Estimates only: a machine-learned model predicted what each named method would give, and no value below is a calculation or measurement. Some random noise has been added.

Going by surrogate HSE06, the binding energy (energy released when two neutral defects form a neutral pair) for one Br atom in place of a host N atom paired with Ca at a site normally held by Ga at nearest-neighbour distance in GaN (P63mc) should be 3.4 eV.
If surrogate HSE06 is used for In substituting for Si with interstitial Sc as its nearest neighbour in ZrSiO4, the resulting neutral complex binding energy is 6.59 eV.
Checked the surrogate HSE06 association energy (energy released on pairing, with all species neutral) for an extra vanadium atom between lattice sites and substitutional Hf on the Ge site in adjacent positions in the SiGe (F-43m) lattice and got 1.0 eV.
Modelling Si containing the Ta_i defect attached to a cluster of one Te substituted next to a vacancy (remark: all defects neutral) with surrogate HSE06, one finds that the interstitial trapping energy is about 3.28 eV.
With the surrogate r2SCAN functional, the relaxed work of adhesion for Cr(110) bonded to HfO2(111) (baddeleyite structure) with 4.1 atoms/nm² of C in between (remark: not checked against measurements) works out to 1.1 J/m2.
For a single Al atom replacing Sn and the Zn interstitial side by side in SnO2, the surrogate HSE06 complex binding energy (sum of the two neutral formation energies minus that of the neutral pair) is about 3.15 eV.
Going by surrogate HSE06, the defect binding energy (pair and separate parts all uncharged, positive means bound) for the first-neighbour pair formed by interstitial Al and As at a site normally held by O in Ga2O3 (C2/m) should be about 1.66 eV.
If you need the pair stabilization energy (energy saved by combining two neutral defects into a neutral complex) for fluorite CaF2 containing a vacancy left by a missing F atom and a single F vacancy as nearest neighbours, surrogate HSE06 gives about -1.02 eV.
The surrogate HSE06 data give the interstitial binding energy (relative to the existing neutral cluster and a distant neutral interstitial, positive if bound) for interstitial Ta held at the vacancy-dopant cluster B4V in silicon as 4.2 eV.
Based on surrogate HSE06, the binding energy (separated minus paired, all defects neutral) for a complex of Pd at a site normally held by Ti and Ge substituting for Ti at nearest-neighbour separation in anatase TiO2 is estimated at 0.5 eV.
According to surrogate r2SCAN, the work of separation (relaxed, with the impurity staying on whichever surface gives the lower energy) for the Au(111)-on-NiSi2(110) (fluorite structure) interface carrying S at a dose of 8.6e14 cm^-2 (remark: not checked against measurements) equals about 0.12 J/m2.
For the dopant segregation energy for N at a site normally held by Si placed at the HfOs (relaxed from COD 1523505)-on-Si(110) interface (remark: an idealized interface), the surrogate r2SCAN value is about -2.4 eV.
For reference, the surrogate r2SCAN relaxed work of adhesion for a layer of Sn(100) on a substrate of fluorite-type CoSi2(111) with 4.1e14 O atoms per square centimetre sandwiched between them (remark: not checked against measurements) is about 1.1 J/m².
If surrogate r2SCAN is used for an interface between Zr5Ge3 and Si(001) containing B substituting for Si (remark: an idealized interface), the resulting bulk-to-interface segregation energy is -1.33 eV.
For the nearest-neighbour configuration of Co substituting for Ge and the Cu_Si substitutional defect in SiGe, the neutral-state binding energy at the surrogate HSE06 level of theory is about 0.1 eV.
Modelling the amorphous Ho2Si2O7/Si(001) heterointerface hosting substitutional Zn on the Si site (remark: an idealized interface; a learned potential made the glass) with surrogate r2SCAN, one finds that the dopant segregation energy (best interface site relative to the semiconductor interior, negative if the interface is preferred) is about -0.3 eV.
Modelling Ba(110) bonded to N-ended antiperovskite-type Ti3AlN(001) with a sheet density of 1.0e15 S atoms per cm² in between (remark: this method has passed no lab check, and failed one on pairs that react) with surrogate r2SCAN+rVV10, one finds that the relaxed adhesion energy (work per area to split the interface, minimized over which surface keeps the impurity) is 1.8 J/m².
As for one Mo atom in an interstitial position and the B-on-Hf substitution in adjacent positions in the monoclinic HfO2 lattice (remark: all defects neutral), the pair binding energy with surrogate HSE06 comes out at about 5.5 eV.
